Predictions of a model fitted to DFT for materials that may not exist (not first-principles results)

rhombohedral MgPd3Zn3 (space group R-3m) was studied in ML-r²SCAN, where its plasma frequency ω_p equals 6.07 eV.

Mo4PdAu3C2 (space group P-3m1) was studied in ML-r²SCAN, where its plasma frequency ω_p equals 4.55 eV.

Within ML-r²SCAN, tetragonal LaRh4Co2 (space group I4/mmm) is found to have a plasma frequency ω_p of 3.73 eV.

monoclinic La5Si5I3 (space group C2/m) was studied in ML-r2SCAN+rVV10, where its plasma frequency ω_p equals 1.85 eV.

triclinic Y3Zr3CuPAu (space group P1) was studied in ML-r²SCAN, where its plasma frequency ω_p equals 2.08 eV.

tetragonal MgNiGe (space group I4/mmm) was studied in ML-r²SCAN, where its plasma frequency ω_p equals 5.16 eV.

Within ML-r²SCAN, Ni7SnMo8P16 (space group P63/mmc) is found to have a plasma frequency ω_p of 2.18 eV.

orthorhombic K2LiMnAs2 (space group Ibam) was studied in ML-r2SCAN+rVV10, where its plasma frequency ω_p equals 1.47 eV.

Within ML-r²SCAN, cubic InVLi2 (space group Fm-3m) is found to have an unscreened plasma frequency ω_p from the r²SCAN functional of 2.93 eV.

monoclinic CaMgCuAl (space group C2/m) was studied in ML-r²SCAN, where its plasma frequency ω_p equals 4.47 eV.

orthorhombic WMo2MnCo4 (space group Amm2) was studied in ML-r²SCAN, where its plasma frequency ω_p equals 2.64 eV.

Within ML-r²SCAN, hexagonal Ba2Cu3Ge6 (space group P-62m) is found to have a plasma frequency ω_p of 3.38 eV.

cubic SrCu4Bi (space group F-43m) was studied in ML-r²SCAN, where its plasma frequency ω_p equals 4.16 eV.

triclinic CaSc6SeS7 (space group P-1) was studied in ML-r²SCAN, where its plasma frequency ω_p equals 4.05 eV.

Within ML-r²SCAN, orthorhombic Fe5As (space group Cmmm) is found to have a plasma frequency ω_p of 4.72 eV.

Within ML-r²SCAN, LaPdAuSn2 (space group P21/m) is found to have a plasma frequency ω_p of 4.81 eV.